Estimated by a model fitted to DFT

With ML-r2SCAN+rVV10, we obtain for I4/mmm ZrAl3(001) on Fm-3m LiCl(100) (remark: this method failed a lab check: work of separation) a work of separation of 0.3 J m⁻². With ML-r2SCAN+rVV10, we obtain for rhombohedral Sr2NBr (10-14) on top of hexagonal Si3N4 (10-10) a work of separation of 1.9 J m⁻². With ML-r2SCAN+rVV10, we obtain for orthorhombic RuSb2 (110) on top of hexagonal ScAl3C3 (0001) a work of separation of 1.8 J m⁻². Calculations on cubic V3Ge (110) on top of orthorhombic Nb2B3 (010) with ML-r2SCAN+rVV10 yield a work of separation of 5.6 J m⁻². With ML-r2SCAN+rVV10, we obtain for Pbam Y4C5(100) on P21/m ZrSe3(101) (remark: this method failed a lab check: work of separation) a work of separation of 2.2 J m⁻². Calculations on P21/m Zn3Mo2O9(001) on Fd-3m C(110) with ML-r2SCAN+rVV10 yield a work of separation of 1.4 J m⁻². Calculations on cubic TiC (100) on top of tetragonal IrO2 (100) with ML-r2SCAN+rVV10 yield a work of separation of 3.2 J m⁻². Calculations on cubic Co (100) on top of orthorhombic PtSi (101) with ML-r2SCAN+rVV10 yield a work of separation of 3.7 J m⁻². With ML-r2SCAN+rVV10, we obtain for hexagonal Hf (10-10) on top of tetragonal CaWO4 (112) (remark: this method failed a lab check: work of separation) a work of separation of 2.4 J m⁻². With ML-r2SCAN+rVV10, we obtain for tetragonal Mo5Si3 (100) on top of trigonal HfTe2 (0001) a work of separation of 1.1 J m⁻². With ML-r2SCAN+rVV10, we obtain for orthorhombic Pd2B (010) on top of cubic BaSe (100) (remark: this method failed a lab check: work of separation) a work of separation of 1.4 J m⁻². Calculations on R32 Ni3S2(21-31) on F-43m CdS(110) with ML-r2SCAN+rVV10 (remark: this method failed a lab check: work of separation) yield a work of separation of 0.4 J m⁻².